Properties predicted by machine learning for materials that may not exist (not first-principles results):

With ML-r2SCAN meta-GGA, we obtain for a (110) slab of europium ruthenium germanide EuRu2Ge2 [I4/mmm] a surface energy of 1.58 J/m².